Rough figures, taken from calculations and perturbed at random.

Checked the approximate r²SCAN+rVV10 with HSE06 band edges valence band offset of the film with respect to the substrate for the cubic CdTe (110)/orthorhombic LaFeO3 (100) heterojunction and got 2.04 eV.
The approximate DFT-r2SCAN prediction for the segregation energy from bulk GaN of Al- or Ga-site Sc at the AlN-on-GaN(0001) interface (2.85×10¹⁴ cm⁻²) is -0.1 eV.
Modelling the fluorine–carbon complex (F_i–C_O) in monoclinic HfO2 (remark: C_O–F_i can rearrange into a lower defect; the host may rearrange around F_i(0); F_i can rearrange into a lower defect) with approximate DFT-HSE06, one finds that the binding energy (neutral defects, energy cost of separating the pair) is about 3.3 eV.
Method: approximate DFT-r2SCAN; property: segregation energy from bulk Si; structure: Li_i at the Si0.5Ge0.5/Si(110) heterointerface (0.6×10¹⁴ cm⁻²) (remark: the alloy is an ordered stand-in); value: -0.10 eV.
For the energy barrier for three-dimensional migration for nitrogen hopping between interstitial positions in GaSb (neutral, unpaired electrons: 1) (remark: The search reached its limit of time before it had tried every likely hop, so a lower path is likelier than usual; The final single points moved r2SCAN's barrier by +0.23 eV, so it depends on the k-points, or on which electronic state a run finds), the approximate DFT-HSE06 value is about 0.34 eV.
If approximate DFT-r2SCAN is used for W-doped Ta at 500 K, the resulting solute segregation energy at the strongest trapping site is 0.07 eV.
[approximate DFT-HSE06] The energy at the Ge site in the second atomic layer of Si0.75Ge0.25 relative to the main interface site for N substituting for Ge or Si at the Si0.75Ge0.25/Si(110) heterointerface (1.19×10¹⁴ cm⁻²) (remark: another sort of site lies lower; the alloy is an ordered stand-in) is 0.0 eV.
Evaluating the segregation energy from bulk In0.25Ga0.75N for Bi in place of N at the interface of In0.25Ga0.75N on GaN(0001) (0.95×10¹⁴ per cm²) with approximate DFT-r2SCAN gives 0.05 eV.
Result for the hydrogen–titanium complex (H_i–Ti_Hf) in ordered Hf0.5Zr0.5O2 (Pc, No. 7, alloy in an ordered configuration), approximate DFT-HSE06 level, binding energy (neutral defects, energy cost of separating the pair): about 1.94 eV.
Density functional theory with approximate PBE0 puts the ε(0/-) − E_v for an indium-on-hafnium substitution (In_Hf) in monoclinic HfO2 (P21/c, No. 14) at 1.37 eV.
The approximate DFT-r2SCAN number for the ε(4+/3+) − E_v of the nitrogen–aluminum complex (N_O–Al_Hf) in ferroelectric orthorhombic HfO2 (remark: Al_Hf–N_O(+4) has rearranged away from the named sites) is about 0.36 eV.
For 1L-PtTeS/1L-WSi2N4 (remark: unreliable, as it has next to no gap), the conduction band offset of the top layer with respect to the bottom layer at the approximate r²SCAN+rVV10 with HSE06 band edges level of theory is -2.9 eV.
For tantalum hopping between interstitial positions in GaSb (+1 charge state, unpaired electrons: 2) (remark: The search reached its limit of time before it had tried every likely hop, so a lower path is likelier than usual), the energy barrier for three-dimensional migration at the approximate DFT-r2SCAN level of theory is 1.19 eV.
Approximate DFT-r2SCAN | the strontium–nitrogen complex (Sr_Hf–N_O) in ferroelectric orthorhombic HfO2 (remark: the host may rearrange around N_O–Sr_Hf(+3)) | metastable ε(4+/3+) − E_v | about -0.04 eV
The approximate DFT-r2SCAN result for the segregation energy from bulk In0.5Ga0.5As of Fe substituting for Al, Ga or In at the In0.5Al0.5As/In0.5Ga0.5As(001) interface (1.44×10¹⁴ cm⁻²) is 0.1 eV.
The approximate DFT-r2SCAN conduction band offset of In0.5Al0.5P with respect to In0.5Ga0.5P for the In0.5Al0.5P-on-In0.5Ga0.5P(001) heterointerface is 0.32 eV.
With approximate r²SCAN+rVV10 with HSE06 band edges, the conduction band offset of the film with respect to the substrate for the rhombohedral RhF3 (10-14)/tetragonal Ba2HfS4 (001) heterojunction is about 0.92 eV.
